{"formula": "SnSe₂(0001) grown on ZnSe(110)", "xc": "ML-r2SCAN+rVV10 with HSE06 band edges", "valence offset (film less substrate) [eV]": -0.32}
{"formula": "largely disordered Zr₃Rh/amorphous ZrO₂, interfacial oxygen 4.5 nm⁻²", "xc": "ML-r2SCAN", "remark": "a learned potential made the glass", "unrelaxed work of separation [J/m²]": 4.06}